{"compound": "BaPbSe2", "space_group": "I4_1/amd", "system": "carriers: both", "method": "ML-HSE06 with spin-orbit coupling where it matters, averaged at 300 K", "average effective mass of holes with the HSE06 hybrid functional [m_0]": 0.39}
{"compound": "Ca2MgIrSe6", "space_group": "C2/m", "method": "ML-DFT (r2SCAN)", "modulus of rigidity [GPa]": 20.6}
{"compound": "BH4PuH2BS2", "space_group": "Pca21", "method": "ML-r²SCAN+rVV10", "hole eff. mass [m_0]": 3.09}
{"compound": "ScFe2Ge", "space_group": "P6_3/mmc", "system": "single Ge ↔ Fe site swap, charge: 0", "method": "ML-DFT (r2SCAN)", "E_f (close antisite pair) [eV]": 1.27}
{"compound": "amorphous silicon titanium magnesium oxide (Ti/(Si+Ti+Mg) = 0.36, Mg/(Si+Ti+Mg) = 0.23)", "method": "an ML model of a learned potential", "density ρ [g cm⁻³]": 3.06}
{"compound": "cotunnite-type BaH2", "method": "ML-DFT (r2SCAN)", "average linear thermal expansivity at T = 300 K [10⁻⁶/K]": 18.6}
{"compound": "amorphous S-As-Si-Sb (30 at.% As, 15 at.% Si and 10 at.% Sb, balance S)", "method": "ML-hybrid DFT (HSE06)", "remark": "a learned potential made the glass", "predicted Eg (without band tails) [eV]": 2.37}
{"compound": "orthorhombic perovskite-type strontium hafnate (001) with an osmium(0001) overlayer", "method": "ML-r²SCAN+rVV10 with HSE06 band edges", "electron Schottky barrier [eV]": 2.25}
{"compound": "RhGeSe", "space_group": "P2_1/c", "method": "ML-DFT (r2SCAN)", "formation energy per atom [eV per atom]": -0.57}
{"compound": "NaCuTiS3", "space_group": "Pnma", "system": "magnesium atom occupying a copper lattice site (Mg_Cu)", "method": "ML-DD-RSH-CAM", "remark": "further charges may be stable", "(1+/0) CTL above the VBM [eV]": 0.77}
{"compound": "bilayer FePS3", "method": "ML-r²SCAN+rVV10", "remark": "this method failed a lab check", "ideal work of separation [J/m^2]": 0.269}
{"compound": "LaGdO2Cl2", "space_group": "P4mm", "method": "ML-DFT (r2SCAN)", "electron effective mass [m_0]": 6.1}
{"compound": "silicon(001) with a RuSb overlayer, with O segregation", "method": "ML-DFT (r2SCAN)", "interface energy per unit area [J/m^2]": -0.69}
{"compound": "Na3Ti2MnSe6", "space_group": "P321", "method": "ML-DFT (r2SCAN)", "predicted energy gap [eV]": 0.04}
{"compound": "TmH16C9N5O9", "space_group": "P-1", "system": "(011) facet", "method": "ML-DFT (r2SCAN)", "remark": "4f levels left out", "valence band maximum below the vacuum level [eV]": 6.85}
{"compound": "Ca3MnSe4", "space_group": "P2/c", "method": "ML-DFT (r2SCAN)", "hole eff. mass [m_0]": 2.04}